Values estimated by a neural network for real and hypothetical materials (not calculations):

Formula; Theory; Rigid work of separation [J/m2]
monolayer WSi2N4 on Nb(110); ML-r²SCAN+rVV10; 0.46
monolayer BiOI/Ni(111); ML-r²SCAN+rVV10; 0.68